{"compound": "monoclinic AgSe3TlZr", "space_group": "P2_1/m", "system": "temp. 300 K", "method": "ML-r2SCAN+rVV10", "wavenumber below which vibrational modes carry 50% of the heat current [cm⁻¹]": 29}
{"compound": "Dy2O7Zr2 pyrochlore", "system": "temp. 300 K", "method": "ML-DFT (r2SCAN)", "wavenumber below which vibrational modes carry 50% of the heat current [cm⁻¹]": 59}
{"compound": "trigonal AlSiTe3", "space_group": "P-31m", "system": "temp. 300 K", "method": "ML-r2SCAN+rVV10", "wavenumber below which vibrational modes carry 50% of the heat current [cm⁻¹]": 41}
{"compound": "Mg7In14Fe2Ge8O47", "space_group": "P-62m", "system": "at 300 K", "method": "ML-r2SCAN+U", "wavenumber below which vibrational modes carry 50% of the heat current [cm⁻¹]": 59}
{"compound": "triclinic Ag4HfS7Si2", "space_group": "P1", "system": "temp. 300 K", "method": "ML-DFT (r2SCAN)", "wavenumber below which vibrational modes carry 50% of the heat current [cm⁻¹]": 25}
{"compound": "tetragonal FNSrZn", "space_group": "P4/nmm", "system": "temp. 300 K", "method": "ML-DFT (r2SCAN)", "wavenumber below which vibrational modes carry 50% of the heat current [cm⁻¹]": 74}
{"compound": "Ba4HfP4", "space_group": "P42/nmc", "system": "at 300 K", "method": "ML-r2SCAN+rVV10", "wavenumber below which vibrational modes carry 50% of the heat current [cm⁻¹]": 27}
{"compound": "trigonal K2MnMo2O11Sr3", "space_group": "P3m1", "system": "temp. 300 K", "method": "ML-DFT (r2SCAN)", "wavenumber below which vibrational modes carry 50% of the heat current [cm⁻¹]": 66}
{"compound": "orthorhombic CuS3Th", "space_group": "Pnma", "system": "temp. 300 K", "method": "ML-DFT (r2SCAN)", "wavenumber below which vibrational modes carry 50% of the heat current [cm⁻¹]": 35}
{"compound": "monoclinic Al2HfNiO6", "space_group": "C2/c", "system": "temp. 300 K", "method": "ML-r2SCAN+U", "wavenumber below which vibrational modes carry 50% of the heat current [cm⁻¹]": 62}
{"compound": "FeSi2P4", "space_group": "Pnnm", "system": "at 300 K", "method": "ML-r2SCAN+rVV10", "wavenumber below which vibrational modes carry 50% of the heat current [cm⁻¹]": 118}
{"compound": "rhombohedral As3BiS8Tl4", "space_group": "R-3m", "system": "temp. 300 K", "method": "ML-DFT (r2SCAN)", "wavenumber below which vibrational modes carry 50% of the heat current [cm⁻¹]": 37}
{"compound": "Ca(VO)2(SiO4)2", "space_group": "Fdd2", "system": "at 300 K", "method": "ML-r2SCAN+U", "wavenumber below which vibrational modes carry 50% of the heat current [cm⁻¹]": 72}
{"compound": "Sc4Se5S", "space_group": "C2/m", "system": "at 300 K", "method": "ML-DFT (r2SCAN)", "wavenumber below which vibrational modes carry 50% of the heat current [cm⁻¹]": 49}
{"compound": "monoclinic BiKS3Sn", "space_group": "P2_1/m", "system": "temp. 300 K", "method": "ML-r2SCAN+rVV10", "wavenumber below which vibrational modes carry 50% of the heat current [cm⁻¹]": 29}
{"compound": "tetragonal F6Mn2Pb", "space_group": "P4_2/mnm", "system": "temp. 300 K", "method": "ML-r2SCAN+U", "wavenumber below which vibrational modes carry 50% of the heat current [cm⁻¹]": 48}
{"compound": "tetragonal MnRbSb", "space_group": "I-4", "system": "temp. 300 K", "method": "ML-r2SCAN+rVV10", "wavenumber below which vibrational modes carry 50% of the heat current [cm⁻¹]": 36}
{"compound": "monoclinic Ge2S6SnSr", "space_group": "C2/c", "system": "temp. 300 K", "method": "ML-r2SCAN+rVV10", "wavenumber below which vibrational modes carry 50% of the heat current [cm⁻¹]": 31}
{"compound": "Zr6Al3Bi4PPt7", "space_group": "P21/c", "system": "at 300 K", "method": "ML-DFT (r2SCAN)", "wavenumber below which vibrational modes carry 50% of the heat current [cm⁻¹]": 37}
{"compound": "orthorhombic Ca2O7SrTi2", "space_group": "Cmc2_1", "system": "temp. 300 K", "method": "ML-DFT (r2SCAN)", "wavenumber below which vibrational modes carry 50% of the heat current [cm⁻¹]": 107}
{"compound": "rhombohedral NbRh2ScSn2", "space_group": "R3m", "system": "temp. 300 K", "method": "ML-DFT (r2SCAN)", "wavenumber below which vibrational modes carry 50% of the heat current [cm⁻¹]": 58}
{"compound": "tetragonal Ba2N2Ni", "space_group": "I4/mmm", "system": "temp. 300 K", "method": "ML-DFT (r2SCAN)", "wavenumber below which vibrational modes carry 50% of the heat current [cm⁻¹]": 55}
{"compound": "rhombohedral B3Ba3Be3F4NaO9", "space_group": "R3m", "system": "temp. 300 K", "method": "ML-DFT (r2SCAN)", "wavenumber below which vibrational modes carry 50% of the heat current [cm⁻¹]": 49}
{"compound": "HfTiO4", "space_group": "P21212", "system": "at 300 K", "method": "ML-DFT (r2SCAN)", "wavenumber below which vibrational modes carry 50% of the heat current [cm⁻¹]": 62}
{"compound": "cubic Dy2Ge2O7", "space_group": "Fd-3m", "system": "temp. 300 K", "method": "ML-DFT (r2SCAN)", "wavenumber below which vibrational modes carry 50% of the heat current [cm⁻¹]": 60}
{"compound": "tetragonal GaGeTe3", "space_group": "P4_2/mnm", "system": "temp. 300 K", "method": "ML-r2SCAN+rVV10", "wavenumber below which vibrational modes carry 50% of the heat current [cm⁻¹]": 24}
{"compound": "orthorhombic Mn2O5Sr", "space_group": "F222", "system": "temp. 300 K", "method": "ML-DFT (r2SCAN)", "wavenumber below which vibrational modes carry 50% of the heat current [cm⁻¹]": 73}
{"compound": "TaNbO4F2", "space_group": "P1", "system": "at 300 K", "method": "ML-DFT (r2SCAN)", "wavenumber below which vibrational modes carry 50% of the heat current [cm⁻¹]": 87}
{"compound": "O", "space_group": "R-3", "system": "at 300 K", "method": "ML-r2SCAN+rVV10", "wavenumber below which vibrational modes carry 50% of the heat current [cm⁻¹]": 84}
{"compound": "Cu2AsO4", "space_group": "P-1", "system": "at 300 K", "method": "ML-DFT (r2SCAN)", "wavenumber below which vibrational modes carry 50% of the heat current [cm⁻¹]": 53}
{"compound": "monoclinic NiO8P2Ti", "space_group": "C2/c", "system": "temp. 300 K", "method": "ML-DFT (r2SCAN)", "wavenumber below which vibrational modes carry 50% of the heat current [cm⁻¹]": 73}